Values estimated by a neural network for possibly hypothetical materials (not simulated directly).

B$_{2}$CoGeNbSc$_{3}$ (space group C2/m) / ML-r²SCAN / longitudinal sound velocity: 6.72 km/s